Machine-learning estimates, not calculations

We ran ML-predicted r2SCAN+rVV10 on Pm-3m RuAl(100) on Pnma CoB(110) and found that its work of separation is 5.66 J/m². When C2/c Nb2O5(100) covered by C2/c Pd5B2(100) is calculated with ML-predicted r2SCAN+rVV10 (remark: this method failed a lab check: work of separation), the work of separation is 1.86 J/m². When Fd-3m La2Sn2O7(100) covered by F-43m GaP(100) is calculated with ML-predicted r2SCAN+rVV10, the work of separation is 3.09 J/m². When Fm-3m Ir(111) covered by Im-3m Ta(100) is calculated with ML-predicted r2SCAN+rVV10, the work of separation is 5.85 J/m². When R-3c Zr3O(10-11) covered by P-3m1 Ag2F(10-10) is calculated with ML-predicted r2SCAN+rVV10, the work of separation is 3.74 J/m². We ran ML-predicted r2SCAN+rVV10 on P4/mcc NbTe4(100) covered by Fd-3m ScNi2(100) and found that its work of separation is 2.83 J/m². When P63/mmc MoTe2(0001) covered by Pna21 ZnCl2(010) is calculated with ML-predicted r2SCAN+rVV10, the work of separation is 0.25 J/m². When Al3Sc(111) on a Ta-terminated Ta2AlC(0001) substrate is calculated with ML-predicted r2SCAN+rVV10 (remark: this method has passed no lab check, and failed one on pairs that react), the work of separation is 3.94 J/m². When R-3m NaErS2(10-14) on F-43m InP(110) is calculated with ML-predicted r2SCAN+rVV10, the work of separation is 0.56 J/m². We ran ML-predicted r2SCAN+rVV10 on F-43m AlP(110) covered by C2/m NbAs2(001) (remark: this method failed a lab check: work of separation) and found that its work of separation is 1.8 J/m². When Fd-3m YIr2(100) on F-43m BeS(100) is calculated with ML-predicted r2SCAN+rVV10 (remark: this method failed a lab check: work of separation), the work of separation is 2.04 J/m². We ran ML-predicted r2SCAN+rVV10 on P-6m2 ZrTe(10-11) covered by Fm-3m AcH2(110) and found that its work of separation is 1.39 J/m². We ran ML-predicted r2SCAN+rVV10 on Pm-3m TiTc(110) on Ia-3 Dy2O3(110) (remark: this method failed a lab check: work of separation) and found that its work of separation is 1.96 J/m². We ran ML-predicted r2SCAN+rVV10 on P6/mmm LaGa2(10-12) covered by I4/mmm HfH2(101) and found that its work of separation is 1.67 J/m². When F-43m ScNiSb(110) covered by I-42d CuInSe2(101) is calculated with ML-predicted r2SCAN+rVV10, the work of separation is 1.3 J/m². When Pa-3 FeS2(100) covered by Pm-3n Nb3Ge(100) is calculated with ML-predicted r2SCAN+rVV10 (remark: this method failed a lab check: work of separation), the work of separation is 3.46 J/m².